Calculated results with some random noise added

hafnon (HfSiO4), pair made of a missing O atom and a missing Hf atom | approximate HSE06 hybrid DFT (remark: the host may rearrange around v_Hf–v_O(+2)) | binding energy ((V(Hf)-V(O)) (q = +2) from V(Hf) (q = 0) + V(O) (q = +2), energy released on pairing): 2 eV
alpha-Al2O3, pair made of the O self-interstitial and a La dopant on an Al site | approximate HSE06 hybrid DFT | binding energy ((La(Al)-O(i)) (q = +1) from La(Al) (q = 0) + O(i) (q = +1), energy released on pairing): 0.92 eV
monoclinic Ga2O3, pair made of the H interstitial and a Ti dopant on a Ga site | approximate HSE06 hybrid DFT | binding energy ((Ti(Ga)-H(i)) (q = +1) from Ti(Ga) (q = 0) + H(i) (q = +1), energy released on pairing): -0.02 eV
alpha-quartz GeO2, pair made of a missing O atom and a missing Ge atom | approximate HSE06 hybrid DFT (remark: the host may rearrange around v_Ge–v_O(0); v_Ge–v_O(0) may not be converged; v_Ge–v_O can rearrange into a lower defect; v_Ge can rearrange into a lower defect) | binding energy (neutral defects, energy released on pairing): 3.97 eV
Si-I, pair made of the Li interstitial and a substitutional Au dopant | approximate HSE06 hybrid DFT | binding energy ((Au(Si)-Li(i)) (q = -2) from Au(Si) (q = -1) + Li(i) (q = +1) + 2 e⁻, energy released on pairing): 1.42 eV
zinc-blende SiGe [No. 216], pair made of a C dopant on a Si site and a B dopant on a Si site, an ordered alloy | approximate HSE06 hybrid DFT (remark: B_Si–C_Si(-1) can rearrange into a lower defect; B_Si(-1) can rearrange into a lower defect; C_Si(0) can rearrange into a lower defect) | binding energy (n-type limit, E_F = E_c, energy released on pairing): 0.26 eV
4H-SiC, pair made of the C self-interstitial and an Al dopant on a Si site | approximate HSE06 hybrid DFT | binding energy ((Al(Si)-C(i)) (q = +1) from Al(Si) (q = -1) + C(i) (q = +2), energy released on pairing): 1.75 eV
alpha-quartz SiO2 [No. 154], pair made of a Mg dopant on a Si site and a C dopant on an O site | approximate HSE06 hybrid DFT (remark: C_O–Mg_Si(-4) may not be converged) | binding energy ((C(O)-Mg(Si)) (q = -4) from C(O) (q = -2) + Mg(Si) (q = -2), energy released on pairing): -4 eV
wurtzite AlN, pair made of the N self-interstitial and a Ga dopant on an Al site | approximate HSE06 hybrid DFT | binding energy ((Ga(Al)-N(i)) (q = -1) from Ga(Al) (q = 0) + N(i) (q = -1), energy released on pairing): 0.05 eV
Si2N2O [Cmc21], F on O's site next to F on O's site | approximate HSE06 hybrid DFT | binding energy (p-type limit, E_F = E_v, energy released on pairing): -0.29 eV
zincite (ZnO), pair made of a Na dopant on a Zn site and a Cl dopant on an O site | approximate HSE06 hybrid DFT (remark: a level of Na_Zn may be missing) | binding energy (neutral defects, energy released on pairing): 3.71 eV
ferroelectric orthorhombic HfO2, pair made of the H interstitial and a Si dopant on a Hf site | approximate HSE06 hybrid DFT | binding energy ((Si(Hf)-H(i)) (q = +1) from Si(Hf) (q = 0) + H(i) (q = +1), energy released on pairing): 0.8 eV
diamond-cubic Ge [Fd-3m], P on Ge's site next to a vacancy of Ge | approximate HSE06 hybrid DFT | binding energy (p-type limit, E_F = E_v, energy released on pairing): 0.26 eV
zinc-blende GaAs [F-43m], Ga on As's site next to Sn on Ga's site | approximate HSE06 hybrid DFT (remark: Ga_As–Sn_Ga(+1) can rearrange into a lower defect) | binding energy ((Ga(As)-Sn(Ga)) (q = +1) from Ga(As) (q = 0) + Sn(Ga) (q = +1), energy released on pairing): 0.76 eV
ZrSiO4 [I41/amd], La on Zr's site next to La on Zr's site | approximate HSE06 hybrid DFT | binding energy ((La(Zr)-La(Zr)) (q = -1) from La(Zr) (q = -1) + La(Zr) (q = 0), energy released on pairing): 0.2 eV
zinc-blende GaP [F-43m], vacancy of Ga next to a vacancy of P | approximate HSE06 hybrid DFT (remark: v_Ga can rearrange into a lower defect; v_P can rearrange into a lower defect) | binding energy ((V(Ga)-V(P)) (q = +1) from V(Ga) (q = 0) + V(P) (q = +1), energy released on pairing): 2.16 eV
zinc-blende InP [No. 216], pair made of a Cd dopant on an In site and a C dopant on a P site | approximate HSE06 hybrid DFT (remark: C_P–Cd_In can rearrange into a lower defect) | binding energy (neutral defects, energy released on pairing): 0.61 eV
cubic Sc2O3, pair made of an Al dopant on a Sc site and an Al dopant on a Sc site | approximate HSE06 hybrid DFT | binding energy (neutral defects, energy released on pairing): -0.15 eV
bixbyite In2O3 [No. 206], pair made of a Mg dopant on an In site and a Mg dopant on an In site | approximate HSE06 hybrid DFT | binding energy (n-type limit, E_F = E_c, energy released on pairing): -0.69 eV
molybdenite (MoS2) [No. 194], pair made of the H interstitial and a Re dopant on a Mo site | approximate HSE06 hybrid DFT (remark: the donor level of Re_Mo is probably too deep) | binding energy ((Re(Mo)-H(i)) (q = 0) from Re(Mo) (q = 0) + H(i) (q = 0), energy released on pairing): 0.84 eV
2H-WS2, pair made of a Re dopant on a W site and an O dopant on a S site | approximate HSE06 hybrid DFT (remark: the donor level of Re_W is probably too deep) | binding energy ((O(S)-Re(W)) (q = +1) from O(S) (q = 0) + Re(W) (q = +1), energy released on pairing): -0.06 eV
wurtzite GaN [P63mc], Zn on Ga's site next to a vacancy of N | approximate HSE06 hybrid DFT | binding energy ((Zn(Ga)-V(N)) (q = +2) from Zn(Ga) (q = -1) + V(N) (q = +3), energy released on pairing): 2.16 eV